Properties predicted by machine learning for materials that may not exist (not calculations):

Calculations on Y3NaGeSe7 (P6_3, #173) with ML-r²SCAN yield a largest shear thickness coupling k2 of 27.5 %.
Calculations on Mg3Se2S (Cmc2_1, #36) with ML-r²SCAN yield a largest shear thickness coupling k2 of 7.6 %.
With ML-r2SCAN+U and HSE06, we obtain for Sr2ScWO6 (P1) a largest shear thickness coupling k2 of 3.4 %.
With ML-r2SCAN+rVV10 and r2SCAN, we obtain for NaGaTe2 (I-42d) a largest shear thickness coupling k2 of 13.4 %.
Calculations on trisodium phosphate (Na3PO4) (I-43m, #217) with ML-r²SCAN yield a largest shear thickness coupling k2 of 9.4 %.
Calculations on HgZn5Si6As12 (I-4, #82) with ML-r²SCAN yield a largest shear thickness coupling k2 of 0.2 %.
With ML-r²SCAN, we obtain for Sc2P3N7 (P-421m) a largest shear thickness coupling k2 of 1.6 %.
Calculations on MgNdCuO2(BO3) (P4bm, #100) with ML-r2SCAN and HSE06 yield a largest shear thickness coupling k2 of 3.6 %.
With ML-r²SCAN, we obtain for CsAgSnF6 (P4_2nm, #102) a largest shear thickness coupling k2 of 0.2 %.
With ML-r²SCAN, we obtain for hafnium oxysulfide (HfOS) (P2_13, #198) a largest shear thickness coupling k2 of 3.4 %.
With ML-r²SCAN, we obtain for Ba4TePt4Se3O24 (P222, #16) a largest shear thickness coupling k2 of 1.1 %.
Calculations on sodium orthotantalate (Na3TaO4) (Pmn2_1, #31) with ML-r²SCAN yield a largest shear thickness coupling k2 of 34.0 %.
With ML-r2SCAN+rVV10 and r2SCAN, we obtain for ScAs3Se6 (Pmn2_1, #31) a largest shear thickness coupling k2 of 2.7 %.
Calculations on Ba4Zr2SnTeO12 (R3, #146) with ML-r²SCAN yield a largest shear thickness coupling k2 of 7.4 %.
With ML-r²SCAN, we obtain for La3Y5Te12 (P1) a largest shear thickness coupling k2 of 1.0 %.
Calculations on Ba3CaMn2O8 (P4mm, #99) with ML-r2SCAN+U and HSE06 yield a largest shear thickness coupling k2 of 0.7 %.
Calculations on HgZnS2 (R3m, #160) with ML-r2SCAN+rVV10 and r2SCAN yield a largest shear thickness coupling k2 of 6.0 %.
With ML-r2SCAN and PBEsol+U, we obtain for Ag2MgGeS4 (P-42m, #111) a largest shear thickness coupling k2 of 4.0 %.
Calculations on magnesium selenide (MgSe) (F-43m, #216) with ML-r²SCAN yield a largest shear thickness coupling k2 of 3.4 %.
Calculations on TiO(BrO3)2 (Cmc21) with ML-r2SCAN+rVV10 and r2SCAN yield a largest shear thickness coupling k2 of 3.0 %.
With ML-r2SCAN+rVV10 and r2SCAN, we obtain for GaPSe3S (P1) a largest shear thickness coupling k2 of 0.5 %.
Calculations on Ni2VO3(PO4) (Cm) with ML-r2SCAN+U and HSE06 yield a largest shear thickness coupling k2 of 9.7 %.
With ML-r²SCAN, we obtain for Na4Sc3Si3O12Cl (P-43n, #218) a largest shear thickness coupling k2 of 4.8 %.
Calculations on MnTiTaO6 (P4_2nm, #102) with ML-r2SCAN+U and HSE06 yield a largest shear thickness coupling k2 of 0.3 %.
With ML-r2SCAN+U and HSE06, we obtain for RbZnP3O9 (R32) a largest shear thickness coupling k2 of 0.3 %.
With ML-r2SCAN+rVV10 and r2SCAN, we obtain for Ag4SiTe4 (I-42m, #121) a largest shear thickness coupling k2 of 2.2 %.
With ML-r²SCAN, we obtain for SrCaNF (R3m, #160) a largest shear thickness coupling k2 of 5.0 %.
Calculations on Er3CuSiTe3Se3S7 (P63) with ML-r²SCAN yield a largest shear thickness coupling k2 of 3.3 %.
With ML-r²SCAN, we obtain for CaLa4ZrIrO12 (C2, #5) a largest shear thickness coupling k2 of 1.6 %.
With ML-r²SCAN, we obtain for Ga2SiSe (I-42d, #122) a largest shear thickness coupling k2 of 2.7 %.
Calculations on Au2MnS4 (I-42m, #121) with ML-r2SCAN+rVV10 and r2SCAN yield a largest shear thickness coupling k2 of 2.4 %.
With ML-r²SCAN, we obtain for Li4ZnN3H3 (Imm2, #44) a largest shear thickness coupling k2 of 1.8 %.